* Ag(001) on BeAl2O4(101) (olivine structure): ML-r2SCAN+rVV10 with HSE06 band edges electron barrier 4.7 eV
* NiAl (110) on top of rutile-structured SiO2 (110): ML-r2SCAN+rVV10 with HSE06 band edges electron barrier 3.4 eV
* Cu3Au (111) on top of LaScO3 (001): ML-r2SCAN+rVV10 with HSE06 band edges electron barrier 2.7 eV
* Rh (111) on top of LaInO3 (010): ML-r2SCAN+rVV10 with HSE06 band edges electron barrier 2.2 eV
* Cu (111) on top of YF3 (111): ML-r2SCAN+rVV10 with HSE06 band edges electron barrier 4.3 eV
* TiN (001) on top of Ca-terminated CaZrO3 (010): ML-r2SCAN+rVV10 with HSE06 band edges electron barrier 0.9 eV
* CuZn (110) on top of LaGaO3 (010): ML-r2SCAN+rVV10 with HSE06 band edges electron barrier 2.7 eV
* Bi(0001) on ZnWO4(010) (wolframite structure): ML-r2SCAN+rVV10 with HSE06 band edges electron barrier 0.7 eV
* In (101) on top of Y2Si2O7 (111): ML-r2SCAN+rVV10 with HSE06 band edges electron barrier 2.3 eV
* Os (0001) on top of NaF (110): ML-r2SCAN+rVV10 with HSE06 band edges electron barrier 3.8 eV
* Zn (0001) on top of Zr-terminated SrZrO3 (010): ML-r2SCAN+rVV10 with HSE06 band edges electron barrier 1.9 eV
* Be (0001) on top of LaAlO3 (11−20): ML-r2SCAN+rVV10 with HSE06 band edges electron barrier 1.4 eV